# A fitted model's guesses for materials that may not exist

With ML-G0W0 with spin-orbit coupling, we obtain for hexagonal K2GeSbI7 (P-6m2, #187) an estimated energy gap of 2.26 eV.
With ML-HSE, we obtain for orthorhombic AlScSiO5 (Pbca, #61) an estimated energy gap of 6.49 eV.
With ML-GW (G0W0@r2SCAN), we obtain for tetragonal InLaBaSi6O12 (P4/mbm, #127) an estimated energy gap of 5.06 eV.
Calculations on orthorhombic Ga2Mg3O7 (Cmc21, #36) with ML-HSE yield an estimated energy gap of 4.19 eV.